Estimated by a model fitted to DFT

Task: estimate the ML-hybrid DFT (HSE06) result for Ti on Si's site next to vanadium (V, which isn't a vacancy) on Si's site in 4H-SiC (space group P63mc).
Answer: association energy ((Ti_Si–vanadium_Si)⁰ formed from Ti_Si⁰ + vanadium_Si⁰, positive if bound) 0.21 eV

Task: estimate the ML-estimated r2SCAN result for interstitial S [+2] in Si2N2O (orthorhombic).
Answer: migration barrier 0.94 eV

Q: What does ML-predicted HSE06 give for a single Al vacancy adjacent to a single Al vacancy in wurtzite AlN (space group P63mc)?
A: The binding energy for all-neutral constituents is 0.84 eV.

Q: What does ML-estimated HSE06 give for Sb replacing a Si atom next to Se substituting for Si in silicon (remark: shallow levels aren't counted)?
A: The position of the +2/+1 level above the VBM is 0.02 eV.

Task: estimate the ML-HSE06 result for the Nb_Hf substitutional defect and the Nb_Hf substitutional defect side by side in monoclinic HfO2 (remark: shallow levels aren't counted).
Answer: thermodynamic -1/-2 level above the valence band 4.8 eV

Task: estimate the surrogate HSE06 result for interstitial Cu next to interstitial Fe in HfZrO4 (space group Pc) (an ordered alloy) (remark: shallow levels aren't counted).
Answer: thermodynamic charge transition level (+3/+2) from the valence band 2.45 eV

Task: estimate the ML-estimated HSE06 result for B on Al's site next to N on O's site in α-Al2O3 (remark: shallow levels aren't counted).
Answer: energy of the +3/+1 transition above the valence band top 1.74 eV

Q: What does estimated HSE06 give for a complex of a Fe_Zr substitution and a K interstitial in monoclinic ZrO2?
A: The defect-pair binding energy for Fe_Zr(+1) + K_i(+1) → Fe_Zr–K_i(+2) is 0.14 eV.

Q: What does surrogate HSE06 give for a C atom at an interstitial site beside a B atom occupying a Si site in beta-Si3N4?
A: The binding energy for B_Si(-1) + C_i(0) → B_Si–C_i(-1) is 1.19 eV.

Q: What does ML-HSE06 give for the nearest-neighbour pair of substitutional Te on the O site and the H_i defect in alpha-quartz GeO2 (space group P3121) (remark: shallow levels aren't counted)?
A: The E(+3/+2) − E_VBM is 0.77 eV.

Task: estimate the ML-r2SCAN result for Ar atom at an interstitial site with charge 0 in YOF (rhombohedral).
Answer: energy barrier for diffusion (excluding formation) 1.35 eV

Q: What does ML-r2SCAN give for the +3 state of N_i in BAs (space group F-43m) (zinc-blende)?
A: The long-range migration barrier is 1.73 eV.

Task: estimate the ML-predicted r2SCAN result for diffusing Nb interstitials in charge state +5 in wurtzite ZnO.
Answer: migration barrier 1.61 eV

Task: estimate the ML-r2SCAN result for the interstitial H atom in the +1 charge state in bulk 2H-MoS2.
Answer: rate-limiting migration barrier 0.54 eV

Task: estimate the ML-estimated r2SCAN result for As_N bound to a nearest-neighbour N vacancy [+3] in GaN (space group P63mc) (wurtzite).
Answer: migration barrier 3.15 eV

Q: What does ML-estimated HSE06 give for a nearest-neighbor pair of Ga replacing a P atom and Fe in place of one In atom in cubic InP (space group F-43m)?
A: The binding energy (positive if they attract) (between neutral defects) is 0.89 eV.

Q: What does ML-predicted HSE06 give for the +4 state of interstitial Hf atoms in Ge (diamond-cubic)?
A: The migration barrier is 1.55 eV.

Task: estimate the estimated HSE06 result for Sr on Ti's site next to Ta on Ti's site in anatase TiO2 (space group I41/amd).
Answer: fixed-charge binding energy (q = +3) -0.17 eV

Task: estimate the ML-HSE06 result for Mg on the Ga sublattice in the first coordination shell of Sc at a site normally held by Ga in β-Ga2O3 (remark: shallow levels aren't counted).
Answer: transition level above valence band (+1/0) 0.45 eV

Task: estimate the ML-HSE06 result for Sn on La's site next to Zn on Al's site in rhombohedral LaAlO3.
Answer: complex binding energy, Sn_La(+1) + Zn_Al(-1) → Sn_La–Zn_Al(0) 0.39 eV

Q: What does surrogate HSE06 give for a Fe_Si substitution paired with Lu on the Si site in α-quartz SiO2?
A: The binding energy (positive if they attract) (Fe_Si(0) + Lu_Si(0) → Fe_Si–Lu_Si(0)) is 0.98 eV.

Task: estimate the ML-estimated HSE06 result for Y migration by the interstitial mechanism in GaP (space group F-43m) (zinc-blende, charge +3).
Answer: migration barrier 1.73 eV

Task: estimate the estimated r2SCAN result for Ru in interstitial configuration carrying total charge +2 in bulk hexagonal BN.
Answer: diffusion barrier 0.69 eV

Task: estimate the ML-HSE06 result for the B-on-Ga substitution paired with a single P atom replacing O at nearest-neighbour distance in crystalline InGaZnO4, with Ga and Zn ordered in rows.
Answer: complex binding energy with E_F at the valence band's top 1.67 eV

Task: estimate the ML-HSE06 result for substitutional hafnium on the gallium sublattice next to a C_i interstitial in zinc-blende GaAs (remark: shallow levels aren't counted).
Answer: transition level for 0/-1 relative to the VBM 1.24 eV

Task: estimate the ML-predicted r2SCAN result for N hopping via vacancies in AlAs (space group F-43m) (zinc-blende, on As's site, paired with a vacancy of As, charge +1).
Answer: migration barrier 2.63 eV

Task: estimate the surrogate HSE06 result for Fe replacing a Si atom next to substitutional Sr on the Si sublattice in zircon, ZrSiO4 (remark: shallow levels aren't counted).
Answer: ε(-3/-4) − E_V 5.66 eV

Q: What does ML-HSE06 give for the P_Mg substitutional defect adjacent to Ga occupying one Mg site in MgO (space group Fm-3m) (remark: shallow levels aren't counted)?
A: The distance of the +2/0 level below the conduction band is 1.79 eV.

Task: estimate the ML-estimated HSE06 result for a complex of Ga on the C site and Ru in place of one C atom in C (space group Fd-3m).
Answer: binding energy (positive if they attract) (Fermi level at mid-gap) 2.38 eV

Q: What does ML-estimated HSE06 give for a complex of the Y-on-W substitution and the Ni-on-W substitution at nearest-neighbour separation in 2H-WS2?
A: The fixed-charge binding energy (q = -1) is 0.44 eV.